Estimated by a model fitted to DFT

Q: What does surrogate HSE06 give for a nearest-neighbor pair of a silicon atom occupying an oxygen site and germanium replacing an aluminum atom in α-Al2O3?
A: The complex binding energy for total charge +1 is 1.24 eV.

Task: estimate the ML-estimated HSE06 result for Cd in place of one Ga atom next to a Si_N substitution in wurtzite GaN.
Answer: complex binding energy, Cd_Ga(-1) + Si_N(0) → Cd_Ga–Si_N(-1) 0.41 eV

Task: estimate the ML-estimated HSE06 result for a single Sr atom replacing Si as a nearest neighbour of Hf on the Si sublattice in low quartz (SiO2).
Answer: neutral-state association energy 1.16 eV

Task: estimate the ML-predicted HSE06 result for substitutional Se on the Si sublattice next to W in place of one C atom in 4H-SiC.
Answer: charge-conserving binding energy for Se_Si(0) + W_C(0) → Se_Si–W_C(0) 1.53 eV